| formula | space group | case | method | remark | (1+/0) charge transition level above the VBM [eV] |
|---|---|---|---|---|---|
| hafnium rhodium iridium arsenide (Hf<sub>2</sub>RhIrAs<sub>2</sub>) | Pm, No. 6 | selenium incorporated on the arsenic sublattice | ML-hybrid DFT (HSE06) | further charges may be stable | 0.52 |
| Au2O3 | Fdd2 | interstitial H | ML-r²SCAN with HSE06 band edges | further charges may be stable | 1.92 |
| scandium vanadium oxide (ScVO<sub>4</sub>) | I4<sub>1</sub>/a, No. 88 | hydrogen interstitial defect | ML-hybrid DFT (HSE06) | further charges may be stable | 2.41 |
| Zn<sub>2</sub>SiO<sub>4</sub> | Pnma, No. 62 | interstitial oxygen | ML-hybrid DFT (HSE06) | further charges may be stable | 1.05 |
| HoMoO₄F | C2/m, #12 | antisite oxygen on the fluorine sublattice (O_{F}) | ML-hybrid DFT (HSE06) | further charges may be stable; 4f levels left out | 1.37 |
| tetragonal double perovskite Sr<sub>2</sub>GaSbO<sub>6</sub> | - | bromine incorporated on the oxygen sublattice | ML-hybrid DFT (HSE06) | further charges may be stable | 3.25 |
| Be<sub>2</sub>Zn<sub>8</sub>Te<sub>5</sub>O<sub>5</sub> | Imma, No. 74 | interstitial beryllium | ML-r²SCAN+rVV10 with HSE06 band edges | further charges may be stable | 1.48 |
| CrV15Si8O56 | P1 | Ni on V's site | ML-hybrid DFT (HSE06) | further charges may be stable | 0.45 |
| ZnAlAsS | R3m, No. 160 | silicon incorporated on the aluminum sublattice | ML-hybrid DFT (HSE06) | further charges may be stable | 2.27 |
| Cu<sub>2</sub>BeSiTe<sub>4</sub> | I-42m, No. 121 | yttrium incorporated on the copper sublattice | ML-r²SCAN+rVV10 with HSE06 band edges | further charges may be stable | 0.43 |
| Ag3BO3 | P21/c | B vacancy | ML-hybrid DFT (HSE06) | further charges may be stable | 0.66 |
| strontium calcium tungsten nitride (SrCa<sub>2</sub>WN<sub>4</sub>) | Pmn2<sub>1</sub>, No. 31 | nitrogen antisite on the calcium site | ML-r²SCAN with HSE06 band edges | further charges may be stable | 1.16 |
| CaTiF6 | C2/m | F vacancy | ML-DD-RSH-CAM | further charges may be stable | 7.56 |
| HgCd<sub>2</sub>Se<sub>2</sub>S | Cmc2<sub>1</sub>, No. 36 | hydrogen interstitial defect | ML-hybrid DFT (HSE06) | further charges may be stable | 1.22 |
| luzonite-type InGa<sub>3</sub>As<sub>4</sub> | - | magnesium incorporated on the gallium sublattice | ML-r²SCAN with HSE06 band edges | further charges may be stable | 0.01 |
| lead uranium oxide (PbUO<sub>4</sub>) | Pbcm, No. 57 | bismuth incorporated on the lead sublattice | ML-r²SCAN with HSE06 band edges | further charges may be stable | 1.96 |